ML-DFT (r2SCAN) predicts that CrZn32Nb12Ti3 in No. 8 has an elastic constant C11 of 253 GPa.
ML-r2SCAN + spin-orbit coupling gives Cs2As2O6 in No. 71 a linear-in-k valence-band spin-splitting parameter of 0.000 eV Å.